ML-DFT-r2SCAN predicts that Mg3Cr2GaAg2SnAu (Amm2, orthorhombic) has a plasma energy of 3.6 eV.